{"formula": "InxAl1−xN (x = 0.1875)/InxAl1−xN (x = 0.125) interface, strained to GaN (0001)", "xc": "ML-HSE06 + SOC", "remark": "this method failed a lab check", "Ec(In0.125Al0.875N) - Ec(In0.1875Al0.8125N) [eV]": 0.3}
{"formula": "AlxGa1−xP (x = 0.875)/AlxGa1−xAs (x = 0.5625) interface, strained to GaAs0.375P0.625 (110)", "xc": "ML-HSE06 + SOC", "remark": "this method failed a lab check", "Ec(Al0.5625Ga0.4375As) - Ec(Al0.875Ga0.125P) [eV]": 0.2}
{"formula": "In0.25Al0.625Ga0.125N/Al0.8125Ga0.1875N on AlN(10−10)", "xc": "ML-HSE06 + SOC", "remark": "this method failed a lab check", "Ec(Al0.8125Ga0.1875N) - Ec(In0.25Al0.625Ga0.125N) [eV]": 1.1}
{"formula": "AlP1−xSbx (x = 0.75)/InxAl1−xAs (x = 0.6875) interface, strained to InP (001)", "xc": "ML-HSE06 + SOC", "remark": "this method failed a lab check", "Ec(In0.6875Al0.3125As) - Ec(AlP0.25Sb0.75) [eV]": -0.6}
{"formula": "Al0.125Ga0.875As0.9375P0.0625/Al0.25Ga0.75As0.6875P0.3125 interface, strained to GaAs (001)", "xc": "ML-HSE06 + SOC", "remark": "this method failed a lab check", "Ec(Al0.25Ga0.75As0.6875P0.3125) - Ec(Al0.125Ga0.875As0.9375P0.0625) [eV]": 0.2}
{"formula": "MgSe0.75Te0.25/AlAs0.125Sb0.875 on GaSb(110)", "xc": "ML-HSE06 + SOC", "remark": "this method failed a lab check", "Ec(AlAs0.125Sb0.875) - Ec(MgSe0.75Te0.25) [eV]": 0.3}
{"formula": "InAs1−xPx (x = 0.0625)/InSb interface, strained to InP (001)", "xc": "ML-HSE06 + SOC", "remark": "this method failed a lab check", "Ec(InSb) - Ec(InAs0.9375P0.0625) [eV]": 0.6}
{"formula": "In0.3125Ga0.6875P/CdS0.9375Te0.0625 on GaAs(001)", "xc": "ML-HSE06 + SOC", "remark": "this method failed a lab check", "Ec(CdS0.9375Te0.0625) - Ec(In0.3125Ga0.6875P) [eV]": -0.8}
{"formula": "Si1−xGex (x = 0.875)/Ge interface, strained to Si0.75Ge0.25 (110)", "xc": "ML-HSE06 + SOC", "remark": "this method failed a lab check", "Ec(Ge) - Ec(Si0.125Ge0.875) [eV]": 0.0}
{"formula": "ZnxCd1−xTe (x = 0.625)/In0.5Ga0.5As0.5625Sb0.4375 interface, strained to InP (001)", "xc": "ML-HSE06 + SOC", "remark": "this method failed a lab check", "Ec(In0.5Ga0.5As0.5625Sb0.4375) - Ec(Zn0.625Cd0.375Te) [eV]": -0.9}
{"formula": "Al0.3125Ga0.6875As0.9375P0.0625/GaAs on Ge0.9Sn0.1(001)", "xc": "ML-HSE06 + SOC", "remark": "this method failed a lab check", "Ec(GaAs) - Ec(Al0.3125Ga0.6875As0.9375P0.0625) [eV]": -0.3}
{"formula": "ZnxCd1−xTe (x = 0.9375)/In0.6875Ga0.3125As0.4375Sb0.5625 interface, strained to GaSb (001)", "xc": "ML-HSE06 + SOC", "remark": "this method failed a lab check", "Ec(In0.6875Ga0.3125As0.4375Sb0.5625) - Ec(Zn0.9375Cd0.0625Te) [eV]": -1.2}
{"formula": "AlAs0.3125Sb0.6875/In0.25Al0.75As0.125P0.875 on GaP(110)", "xc": "ML-HSE06 + SOC", "remark": "this method failed a lab check", "Ec(In0.25Al0.75As0.125P0.875) - Ec(AlAs0.3125Sb0.6875) [eV]": 0.3}
{"formula": "HgxZn1−xSe (x = 0.125)/AlxGa1−xAs (x = 0.9375) interface, strained to InAs0.375P0.625 (001)", "xc": "ML-HSE06 + SOC", "remark": "this method failed a lab check", "Ec(Al0.9375Ga0.0625As) - Ec(Hg0.125Zn0.875Se) [eV]": 0.4}
{"formula": "CdxMg1−xS (x = 0.0625)/In0.875Al0.125As0.0625P0.9375 interface, strained to ZnSe (110)", "xc": "ML-HSE06 + SOC", "remark": "this method failed a lab check", "Ec(In0.875Al0.125As0.0625P0.9375) - Ec(Cd0.0625Mg0.9375S) [eV]": -0.5}
{"formula": "In0.1875Al0.25Ga0.5625As/In0.4375Al0.4375Ga0.125P interface, strained to AlP (001)", "xc": "ML-HSE06 + SOC", "remark": "this method failed a lab check", "Ec(In0.4375Al0.4375Ga0.125P) - Ec(In0.1875Al0.25Ga0.5625As) [eV]": -0.2}
{"formula": "Al0.0625Ga0.9375As0.5P0.5/In0.4375Ga0.5625As0.8125P0.1875 interface, strained to GaAs (001)", "xc": "ML-HSE06 + SOC", "remark": "this method failed a lab check", "Ec(In0.4375Ga0.5625As0.8125P0.1875) - Ec(Al0.0625Ga0.9375As0.5P0.5) [eV]": -0.5}
{"formula": "InxGa1−xP (x = 0.5)/Al0.25Ga0.75As0.6875P0.3125 interface, strained to GaAs (001)", "xc": "ML-HSE06 + SOC", "remark": "this method failed a lab check", "Ec(Al0.25Ga0.75As0.6875P0.3125) - Ec(In0.5Ga0.5P) [eV]": 0.1}
{"formula": "InAs1−xPx (x = 0.25)/CdSe interface, strained to GaSb (110)", "xc": "ML-HSE06 + SOC", "remark": "this method failed a lab check", "Ec(CdSe) - Ec(InAs0.75P0.25) [eV]": 0.3}
{"formula": "In0.1875Ga0.8125As0.9375Sb0.0625/InxAl1−xP (x = 0.9375) interface, strained to AlAs0.875Sb0.125 (001)", "xc": "ML-HSE06 + SOC", "remark": "this method failed a lab check", "Ec(In0.9375Al0.0625P) - Ec(In0.1875Ga0.8125As0.9375Sb0.0625) [eV]": 0.2}
{"formula": "Hg0.25Zn0.4375Mg0.3125S0.0625Se0.5625Te0.375/InxAl1−xAs (x = 0.3125) interface, strained to GaAs (110)", "xc": "ML-HSE06 + SOC", "remark": "this method failed a lab check", "Ec(In0.3125Al0.6875As) - Ec(Hg0.25Zn0.4375Mg0.3125S0.0625Se0.5625Te0.375) [eV]": 0.4}
{"formula": "CdTe/InxAl1−xSb (x = 0.9375) interface, strained to CdTe (001)", "xc": "ML-HSE06 + SOC", "remark": "this method failed a lab check", "Ec(In0.9375Al0.0625Sb) - Ec(CdTe) [eV]": -0.4}
{"formula": "InxGa1−xN (x = 0.125)/AlxGa1−xN (x = 0.25) interface, strained to Mg0.0625Zn0.9375O (0001)", "xc": "ML-HSE06 + SOC", "remark": "this method failed a lab check", "Ec(Al0.25Ga0.75N) - Ec(In0.125Ga0.875N) [eV]": 0.6}
{"formula": "Hg0.4375Cd0.5625S0.6875Se0.3125/InP interface, strained to In0.5Al0.5As (001)", "xc": "ML-HSE06 + SOC", "remark": "this method failed a lab check", "Ec(InP) - Ec(Hg0.4375Cd0.5625S0.6875Se0.3125) [eV]": 0.7}
{"formula": "GaAs1−xSbx (x = 0.8125)/Al0.625Ga0.375As0.0625Sb0.9375 interface, strained to GaSb (001)", "xc": "ML-HSE06 + SOC", "remark": "this method failed a lab check", "Ec(Al0.625Ga0.375As0.0625Sb0.9375) - Ec(GaAs0.1875Sb0.8125) [eV]": 0.7}
{"formula": "Hg0.1875Zn0.3125Mg0.5S/In0.3125Al0.6875As0.5P0.5 interface, strained to GaAs (001)", "xc": "ML-HSE06 + SOC", "remark": "this method failed a lab check", "Ec(In0.3125Al0.6875As0.5P0.5) - Ec(Hg0.1875Zn0.3125Mg0.5S) [eV]": 0.4}
{"formula": "Si1−xGex (x = 0.90625)/AlAs1−xSbx (x = 0.125) interface, strained to Ge (001)", "xc": "ML-HSE06 + SOC", "remark": "this method failed a lab check", "Ec(AlAs0.875Sb0.125) - Ec(Si0.09375Ge0.90625) [eV]": -0.1}
{"formula": "Al0.8125Ga0.1875As/AlP on GaAs(001)", "xc": "ML-HSE06 + SOC", "remark": "this method failed a lab check", "Ec(AlP) - Ec(Al0.8125Ga0.1875As) [eV]": -0.5}
{"formula": "AlxGa1−xAs (x = 0.6875)/AlAs1−xSbx (x = 0.1875) interface, strained to AlAs0.375Sb0.625 (001)", "xc": "ML-HSE06 + SOC", "remark": "this method failed a lab check", "Ec(AlAs0.8125Sb0.1875) - Ec(Al0.6875Ga0.3125As) [eV]": 0.0}
{"formula": "HgxMg1−xS (x = 0.5625)/HgxCd1−xS (x = 0.125) interface, strained to MgS (110)", "xc": "ML-HSE06 + SOC", "remark": "this method failed a lab check", "Ec(Hg0.125Cd0.875S) - Ec(Hg0.5625Mg0.4375S) [eV]": 0.0}
{"formula": "Al0.375Ga0.625As0.4375P0.5625/Al0.4375Ga0.5625As on GaAs(110)", "xc": "ML-HSE06 + SOC", "remark": "this method failed a lab check", "Ec(Al0.4375Ga0.5625As) - Ec(Al0.375Ga0.625As0.4375P0.5625) [eV]": 0.1}
{"formula": "Al0.3125Ga0.6875As0.6875P0.3125/In0.4375Al0.0625Ga0.5P interface, strained to GaAs (001)", "xc": "ML-HSE06 + SOC", "remark": "this method failed a lab check", "Ec(In0.4375Al0.0625Ga0.5P) - Ec(Al0.3125Ga0.6875As0.6875P0.3125) [eV]": -0.1}